Estimated by a model fitted to DFT

| Crystal | Theory | Remark | Work of separation W_sep [J/m²] |
|---|---|---|---|
| Cu₃Au(111) (Pm-3m) grown on PbI₂(0001) (P6₃mc) [4H polytype] | ML-predicted r²SCAN+rVV10 | this method failed a lab check: work of separation | 0.4 |
| ScAl₃(100) (Pm-3m) grown on Cu₃Au(100) (Pm-3m) | ML-predicted r²SCAN+rVV10 | - | 3.4 |